In place of calculations or measurements, all entries below give a machine-learned model's estimate of what the named method would yield. Some random noise has been added.

[surrogate DFT-r2SCAN] The segregation energy (final minus initial energy as the dopant leaves the semiconductor interior for the best interface site) for an extra Na atom between lattice sites at the boundary between Si(100) and a film of RhGe (remark: an idealized interface) is -2.3 eV.
Checked the surrogate DFT-r2SCAN interface segregation energy (referenced to the dopant inside the semiconductor, negative if the best interface site attracts it) for the NbB2/Si(110) interface with interstitial Hf (remark: an idealized interface) and got -2.3 eV.
The entry for interstitial Ag at the TiO2/Ge(100) interface (remark: an idealized interface; a learned potential made the glass) records the surrogate DFT-r2SCAN bulk-to-interface segregation energy as -1.7 eV.
The value we adopt for the surrogate DFT-r2SCAN interface segregation energy (lowest-energy interface site minus semiconductor bulk site) of As substituting for Si placed at the Zr3Au-on-Si(110) interface (remark: an idealized interface) is -0.68 eV.
